Estimated by a model fitted to DFT

SrSn₂As₂(0001)/Ir(111) was studied in ML-predicted r2SCAN+rVV10, where its work per unit area to separate the interface into two free surfaces equals 2.2 J m-2. Pnma Sn2S3(101) on Cmcm La3TaO7(001) was studied in ML-predicted r2SCAN+rVV10, where its work per unit area to separate the interface into two free surfaces equals 0.6 J m-2. Na₂PtO₂(001)/hexagonal ZnS(10-10) was studied in ML-predicted r2SCAN+rVV10, where its work per unit area to separate the interface into two free surfaces equals 0.5 J m-2. LaCu₂(0001)/LiPb(01-12) was studied in ML-predicted r2SCAN+rVV10, where its work per unit area to separate the interface into two free surfaces equals 1.6 J m-2.